Estimates, from a fitted model

compound | ML-estimated Young's modulus [GPa]
EuCoGe (P6₃/mmc): 90
Si₅Sn (R32): 120
HfZrTaMnHC₅: 340
Ta₁.₆Ti₆.₄O₀.₀₂: 80
Ti₄TaGe₄K: 150
Cr2Pt0.3Al0.7C: 250
Mo₂PC (P6₃/mmc): 380
Ba₆Ni₁₆Ge₇: 70
Ti₁.₁₉Ni₂Sn₁.₈₁: 160
ErZn3Ge3P7: 110
Ta₀.₉₂Zr₀.₀₈C: 512
molybdenum monocarbide (P-6m2): 567
NiBiMo: 140
La₁.₂₁Er₁.₇₉NbO₇ (C222₁): 180
NbVP: 310
polytetrafluoroethylene: 8